Surrogate-model predictions

crystal & system & theory & rate-limiting migration barrier [eV] \\
\hline
bixbyite In2O3 & Zr_i in charge state +2 & ML-predicted r2SCAN & 1.73 \\